Crystal & Symmetry & System & Method & Result \\
\hline
Cs$_2$RbInSbLa & Ima2 & temperature: 300 & ML-r2SCAN+rVV10 & mean lattice thermal conductivity with one isotope of each element at 300 K by the Boltzmann equation in r2SCAN 0.44 W/(m K) \\
B3As2Au3S17 & C2/m & - & ML-r2SCAN & mean lattice thermal conductivity with one isotope of each element at 300 K by the Boltzmann equation in r2SCAN 1.60 W/(m K) \\
GeMoO4 & C2/m & temperature: 300 & ML-r2SCAN & mean lattice thermal conductivity with one isotope of each element at 300 K by the Boltzmann equation in r2SCAN 33 W/(m K) \\
AgSnSbPb$_3$S$_7$ & Imma & temperature: 300 K & ML-r2SCAN & isotopically pure lattice thermal conductivity 0.66 W/(m K) \\
Ba$_3$(BO$_3$)$_2$ & Pnnm & temperature: 300 K & ML-r2SCAN & isotopically pure lattice thermal conductivity 1.42 W/(m K) \\
GeSi$_7$C$_8$ & P$\bar{3}$m1 & temperature: 300 & ML-r2SCAN & mean lattice thermal conductivity with one isotope of each element at 300 K by the Boltzmann equation in r2SCAN 207 W/(m K) \\
YK3S3 & R-3 & at 300 K & ML-r2SCAN & isotopically pure lattice thermal conductivity 1.85 W/(m K) \\
SiB$_2$S & I$\bar{4}$2d & temperature: 300 & ML-r2SCAN & mean lattice thermal conductivity with one isotope of each element at 300 K by the Boltzmann equation in r2SCAN 120 W/(m K) \\
SrCa$_3$Se$_8$S$_4$ & P$\bar{4}$2$_1$m & - & ML-r2SCAN+rVV10 & mean lattice thermal conductivity with one isotope of each element at 300 K by the Boltzmann equation in r2SCAN 0.99 W/(m K) \\
Al$_2$AgSbS$_5$ & Cmc2$_1$ & temperature: 300 K & ML-r2SCAN+rVV10 & isotopically pure lattice thermal conductivity 1.08 W/(m K) \\
VAs$_2$IrO$_9$ & P$\bar{1}$ & temperature: 300 K & ML-r2SCAN & isotopically pure lattice thermal conductivity 7.8 W/(m K) \\
hatchite (TlAgPbAs$_2$S$_5$) & - & temperature: 300 K & ML-r2SCAN & isotopically pure lattice thermal conductivity 0.41 W/(m K) \\
KRbTa$_2$S$_8$ & Cmc2$_1$ & temperature: 300 K & ML-r2SCAN & isotopically pure lattice thermal conductivity 0.66 W/(m K) \\
Ba$_8$CdS$_3$F$_{12}$ & Cmce & temperature: 300 K & ML-r2SCAN+U & isotopically pure lattice thermal conductivity 1.64 W/(m K) \\
Cs$_6$Rb$_3$AlAs$_4$ & P6$_3$/mmc & temperature: 300 K & ML-r2SCAN+rVV10 & isotopically pure lattice thermal conductivity 0.41 W/(m K) \\
Sr$_2$Sn & Pnma & temperature: 300 K & ML-r2SCAN & isotopically pure lattice thermal conductivity 1.05 W/(m K) \\
NaHg$_2$O$_2$I & P6$_2$22 & - & ML-r2SCAN & mean lattice thermal conductivity with one isotope of each element at 300 K by the Boltzmann equation in r2SCAN 1.24 W/(m K) \\
CaTi$_{10}$Zn$_3$O$_{24}$ & P$\bar{1}$ & temperature: 300 & ML-r2SCAN & mean lattice thermal conductivity with one isotope of each element at 300 K by the Boltzmann equation in r2SCAN 2.62 W/(m K) \\
Zn$_2$Ge$_2$PAs$_3$ & C2 & - & ML-r2SCAN & mean lattice thermal conductivity with one isotope of each element at 300 K by the Boltzmann equation in r2SCAN 20.6 W/(m K) \\
Li$_2$SnGaS$_4$ & I$\bar{4}$2m & - & ML-r2SCAN & mean lattice thermal conductivity with one isotope of each element at 300 K by the Boltzmann equation in r2SCAN 3.8 W/(m K) \\
AgInSe2 & I-42m & at 300 K & ML-r2SCAN+rVV10 & isotopically pure lattice thermal conductivity 0.68 W/(m K) \\
VFe$_2$As$_2$O$_8$ & P$\bar{3}$1m & temperature: 300 K & ML-r2SCAN+U & isotopically pure lattice thermal conductivity 6.7 W/(m K) \\
CaScInTeSe6 & C2 & - & ML-r2SCAN & mean lattice thermal conductivity with one isotope of each element at 300 K by the Boltzmann equation in r2SCAN 1.38 W/(m K) \\
Y$_4$Ti$_3$O$_{12}$ & P1 & temperature: 300 & ML-r2SCAN & mean lattice thermal conductivity with one isotope of each element at 300 K by the Boltzmann equation in r2SCAN 3.7 W/(m K) \\
SrCaScTiO$_6$ & Cm & - & ML-r2SCAN & mean lattice thermal conductivity with one isotope of each element at 300 K by the Boltzmann equation in r2SCAN 2.83 W/(m K) \\
CdZn$_4$Se$_5$ & I$\bar{4}$ & - & ML-r2SCAN+D4 & mean lattice thermal conductivity with one isotope of each element at 300 K by the Boltzmann equation in r2SCAN 8.5 W/(m K) \\
SrScAlO$_4$ & I4mm & temperature: 300 K & ML-r2SCAN & isotopically pure lattice thermal conductivity 6.7 W/(m K) \\
Zn$_2$SeTe & P$\bar{4}$m2 & temperature: 300 K & ML-r2SCAN & isotopically pure lattice thermal conductivity 14.0 W/(m K) \\
La$_8$MgZn$_3$Se$_{16}$ & P$\bar{1}$ & - & ML-r2SCAN & mean lattice thermal conductivity with one isotope of each element at 300 K by the Boltzmann equation in r2SCAN 0.96 W/(m K) \\
Sr2Pr2Gd2OsRhO12 & C2 & at 300 K & ML-r2SCAN & isotopically pure lattice thermal conductivity 2.95 W/(m K) \\
CsRu(CN)3 & R3m & - & ML-r2SCAN & mean lattice thermal conductivity with one isotope of each element at 300 K by the Boltzmann equation in r2SCAN 2.23 W/(m K) \\
RbReO$_4$ & Pnma & temperature: 300 K & ML-r2SCAN & isotopically pure lattice thermal conductivity 0.54 W/(m K) \\